Output of a DFT surrogate for materials that may not exist (not first-principles results):

When Co(0001) on SrF2(111) (fluorite structure) is calculated with ML-r2SCAN+rVV10 with HSE06 band edges, the Schottky barrier Φ$_{n}$ is 3.5 eV.
We ran ML-r2SCAN+rVV10 with HSE06 band edges on the tantalum (110)–corundum-structured indium oxide (11−20) interface and found that its Schottky barrier Φ$_{n}$ is -0.7 eV.
We ran ML-DFT-r2SCAN on monoclinic Fe$_{2}$ZnO$_{4}$ (space group C2/m) and found that its static dielectric constant ε$_{0}$ is 18.
When the dilute limit of Sr doping in cubic titanium (Ti) (space group Pm-3n) is calculated with ML-DFT-r2SCAN, the solution energy relative to the elemental solute is 3.1 eV.
We ran ML-DFT-PBEsol on monoclinic Lu$_{4}$Hf$_{6}$In$_{2}$N$_{5}$(11-1) (space group C2/m) and found that its E$_{vac}$ − E$_{F}$ is 3.5 eV.
We ran ML-r2SCAN+rVV10 on Hf–Ta–Lu–O glass (17.9 at.% Hf, 11.2 at.% Ta, 2.9 at.% Lu and 68.1 at.% O) (remark: a learned potential made the glass) and found that its density is 8.9 g/cc.
When a ruthenium aluminide/aluminum nitride (000-1) Schottky junction is calculated with ML-r2SCAN with HSE06 band edges (remark: this method failed a lab check), the Schottky barrier Φ$_{n}$ is 2.8 eV.
When HgIn2Te4 (space group I4/m) is calculated with ML-DFT-r2SCAN, the high-frequency relative permittivity is 10.
We ran ML-DFT-r2SCAN on RbSH (space group P21/m) and found that its m$_{e}$* is 0.4 m0.
We ran ML-DFT-r2SCAN on Si–Zr–B–O glass (20.6 at.% Si, 10.5 at.% Zr, 2.7 at.% B and 66.2 at.% O) (remark: a learned potential made the glass) and found that its static k value is 7.1.
We ran ML-r2SCAN+rVV10 on triclinic C$_{12}$H$_{24}$Cl$_{4}$CuN$_{6}$O$_{8}$Se$_{2}$ (space group P-1) and found that its m$_{h}$* is 16 m0.
When Ti$_{18.3}$Si$_{15}$O$_{66.7}$ glass is calculated with ML-DFT-r2SCAN (remark: a learned potential made the glass), the static k value is 11.